Estimated by a model fitted to DFT

Within surrogate r2SCAN, interstitial H atoms [+1] in LaAlO3 (rhombohedral) is found to have a migration barrier of 0.49 eV.

The Ge_C-S_C pair in 4H-SiC was studied in ML-estimated HSE06, where its binding energy of the pair in charge state 0 equals -0.09 eV.

Within ML-estimated HSE06, Mn on La's site next to a vacancy of O in hexagonal La2O3 is found to have a complex binding energy for total charge +1 of 0.78 eV.

Within estimated HSE06, the nearest-neighbour pair of a single P atom replacing N and substitutional Ti on the Si site in beta-Si3N4 (remark: shallow levels aren't counted) is found to have a location of ε(-1/-2) above the valence band edge of 5.01 eV.

Be migration by the interstitial mechanism in SnO (space group P4/nmm) (tetragonal, charge +2) was studied in ML-predicted r2SCAN, where its hopping barrier for long-range diffusion equals 0.76 eV.

Interstitial In diffusion in GeO2 (space group P42/mnm) (rutile, charge +1) was studied in ML-r2SCAN, where its long-range migration barrier equals 0.58 eV.

The first-neighbour pair formed by a single Sc atom replacing Hf and the N-on-O substitution in monoclinic HfO2 (space group P21/c) was studied in ML-estimated HSE06 (remark: shallow levels aren't counted), where its (+5/+4) level measured from the valence band maximum equals 0.36 eV.

Within ML-estimated HSE06, Ge_Mg with a neighbouring V_Mg carrying total charge 0 in MgO (space group Fm-3m) (rock-salt) is found to have a migration enthalpy of 2.58 eV.

Within ML-predicted HSE06, a beryllium interstitial beside an antimony atom occupying a gallium site in wurtzite GaN is found to have a binding energy for all-neutral constituents of -0.16 eV.

Fe on Al's site next to Mn on Al's site in wurtzite AlN (space group P63mc) was studied in estimated HSE06, where its fixed-charge binding energy for Fe_Al(0) + Mn_Al(-1) → Fe_Al–Mn_Al(-1) equals 0.29 eV.

Within ML-estimated HSE06, interstitial Mn in the +2 charge state in YOF (rhombohedral) is found to have a migration enthalpy of 2.05 eV.

An O atom at an interstitial site beside Li replacing an Al atom in zinc-blende AlAs was studied in ML-HSE06 (remark: shallow levels aren't counted), where its ε(-1/-2) − E_V equals 0.94 eV.

Within ML-estimated HSE06, a nearest-neighbor pair of lithium substituting for zirconium and substitutional iodine on the oxygen sublattice in Hf0.5Zr0.5O2 in hafnia's polar orthorhombic form, with Hf and Zr in alternate (001) planes is found to have an energy lowering upon pairing, I_O(+3) + Li_Zr(-1) → I_O–Li_Zr(+2) of 4.06 eV.

Ti substituting for Y beside Si in place of one O atom in bixbyite Y2O3 was studied in surrogate HSE06, where its complex binding energy with E_F at mid-gap equals 1.55 eV.

Within ML-r2SCAN, interstitial Ti in charge state +2 in GaSb (zinc-blende) is found to have a kinetic barrier to long-range diffusion of 1.26 eV.

Within surrogate DFT-HSE06, interstitial Cr next to interstitial vanadium (V, which isn't a vacancy) in diamond cubic Si (space group Fd-3m) is found to have a binding energy E_b (energy cost of separating the pair) for E_F at midgap of 0.62 eV.

Ca on the In sublattice and substitutional Ti on the In site side by side in bixbyite In2O3 was studied in ML-predicted HSE06, where its neutral-state association energy equals 2.56 eV.

A vacancy of B next to interstitial Cu in bulk hexagonal BN was studied in estimated HSE06 (remark: shallow levels aren't counted), where its E(-1/-2) − E_VBM equals 4.53 eV.

Within ML-predicted HSE06, the K interstitial in the first coordination shell of interstitial Cu in zinc-blende ZnSe is found to have a binding energy (positive if they attract) (Fermi level at the conduction band's bottom) of 0.66 eV.

Within ML-HSE06, Ca atom at an interstitial site carrying total charge +2 in Sc2O3 (space group Ia-3) (bixbyite) is found to have a rate-limiting migration barrier of 1.69 eV.

An extra K atom between lattice sites and the Li_In substitutional defect on neighbouring sites in crystalline InGaZnO4, with Ga and Zn ordered in rows was studied in ML-estimated HSE06, where its binding energy for Li_In(0) + K_i(+1) → Li_In–K_i(+1) equals 0.72 eV.

Interstitial C next to interstitial O in C (space group Fd-3m) was studied in ML-estimated HSE06 (remark: shallow levels aren't counted), where its depth of the +1/0 level below the CBM equals 4.07 eV.

Within ML-r2SCAN, the +3 state of Fe_int in α-quartz SiO2 is found to have a migration barrier of 0.32 eV.

Within ML-estimated HSE06, one As atom in place of a host Ti atom as a nearest neighbour of a single F interstitial in anatase TiO2 is found to have a binding energy (positive if they attract) (As_Ti(+1) + F_i(-1) → As_Ti–F_i(0)) of 0.21 eV.

Interstitial N directly beside substitutional Ga on the Si site in zinc-blende SiGe (an ordered alloy) was studied in estimated HSE06 (remark: shallow levels aren't counted), where its E(-1/-2) − E_VBM equals 1.01 eV.

Within estimated HSE06, the Be_i defect paired with interstitial Si at nearest-neighbour distance in Si2N2O (space group Cmc21) (remark: shallow levels aren't counted) is found to have a 0/-2 level, VBM-referenced of 5.71 eV.

Interstitial Mn next to interstitial O in m-ZrO2 was studied in surrogate HSE06, where its binding energy of the +4 complex equals 0.31 eV.

Within ML-predicted r2SCAN, H_Ge bound to a nearest-neighbour Ge vacancy in the -1 charge state in Ge (space group Fd-3m) (diamond-cubic) is found to have an energy barrier for diffusion (excluding formation) of 1.32 eV.

The C_F substitutional defect as a nearest neighbour of the Ca monovacancy in CaF2 (space group Fm-3m) was studied in ML-predicted HSE06, where its binding energy (positive if they attract) (C_F(0) + v_Ca(-2) → C_F–v_Ca(-2)) equals 0.64 eV.

Within ML-estimated HSE06, a nearest-neighbor pair of Zn on the Al site and P at an Al site in θ-Al2O3 (remark: shallow levels aren't counted) is found to have a -1/-3 level, VBM-referenced of 6.23 eV.

N replacing an O atom next to substitutional P on the O sublattice in wurtzite ZnO was studied in ML-HSE06, where its binding energy (positive if they attract) (N_O(0) + P_O(+1) → N_O–P_O(+1)) equals 1.43 eV.

Within estimated HSE06, Be on W's site next to Mg on W's site in 2H-WS2 (space group P63/mmc) (remark: shallow levels aren't counted) is found to have a -1/-2 thermodynamic level (from VBM) of 0.73 eV.